Machine-learning estimates, not calculations

Formula  Functional  Remark  Result
Ca₃SiO(001)/MgBr₂(0001)  ML-predicted r²SCAN+rVV10  -  work of separation per unit area 0.4 J/m²
P63/mmc Cd(0001) on 6H SiC(0001)B  ML-predicted r²SCAN+rVV10  this method failed a lab check: work of separation  work of separation per unit area 2.15 J/m²
CuGaSe₂(110)/ZrCoBi(110)  ML-predicted r²SCAN+rVV10  -  work of separation per unit area 1.35 J/m²
Cmcm CrB(010) on P4/mmm NbIr(100)  ML-predicted r²SCAN+rVV10  -  work of separation per unit area 5.56 J/m²
Ni(111) on Si-ended W5Si3(110) (W5Si3 structure)  ML-predicted r²SCAN+rVV10  this method has passed no lab check, and failed one on pairs that react  interface separation energy 4.35 J/m²
Ru₇B₃(112̄0)/ZrW₂(110)  ML-predicted r²SCAN+rVV10  -  work of separation per unit area 6.37 J/m²
Sr₂Ge(100)/MgTi₂O₅(110)  ML-predicted r²SCAN+rVV10  -  work of separation per unit area 1.26 J/m²
Nb(110)/ZrSi(010)  ML-predicted r²SCAN+rVV10  -  work of separation per unit area 4.4 J/m²
Pt(111)/WTe₂(001)  ML-predicted r²SCAN+rVV10  -  work of separation per unit area 1.41 J/m²
Pb(001) in contact with MgAl₂O₄(001) (spinel type)  ML-predicted r²SCAN+rVV10  this method failed a lab check: a work of adhesion's change between two substrates  interface separation energy 0.36 J/m²
Co₂FeGa(111)/Pt₂Ge₃(100)  ML-predicted r²SCAN+rVV10  -  work of separation per unit area 3.8 J/m²
Fm-3m Rh(111) on P63/mmc GaS(0001)  ML-predicted r²SCAN+rVV10  this method failed a lab check: work of separation  work of separation per unit area 1.21 J/m²